Surrogate-model predictions for real and hypothetical materials

Calculations on SrRuNb2S4 in P-3m1 with ML-r2SCAN meta-GGA yield a K0 of 113 GPa.
With ML-r²SCAN+U, we obtain for FeGa7(AlAs4O16)(AsO4)5 in C2 a K0 of 34.7 GPa.
Calculations on C5H10ClN3O in P-1 with ML-r²SCAN+rVV10 yield a K0 of 15.1 GPa.
Calculations on Sc3Al5FeNi18 in P-3m1 with ML-r2SCAN meta-GGA yield a K0 of 174 GPa.
Calculations on CoMn5(PO4)6 in R3 with ML-r²SCAN+U yield a K0 of 140 GPa.
Calculations on Fe2CoBe7Al2 in R-3m with ML-r2SCAN meta-GGA yield a K0 of 145 GPa.
With ML-DFT (PBEsol), we obtain for RbSe4S5 in P-1 a K0 of 10.8 GPa.
Calculations on MgTiMo(PO4)3 in R3c with ML-r²SCAN+U yield a K0 of 136 GPa.